Surrogate-model predictions for known or invented materials (not simulated directly):

When the (301) facet of tetragonal ScW4C4 in I4/m is calculated with ML-r2SCAN meta-GGA, the E_vac − E_F is 3.9 eV.

We ran ML-r2SCAN meta-GGA on the (301) facet of tetragonal Ca2Rh4Ni2B in I4/mmm and found that its E_vac − E_F is 3.7 eV.

When the (001) surface of Ba4Os in I41/amd is calculated with ML-DFT-LDA, the E_vac − E_F is 2.5 eV.

We ran ML-r2SCAN meta-GGA on the (10-1) facet of monoclinic Sc6CS5 in C2/m and found that its E_vac − E_F is 2.7 eV.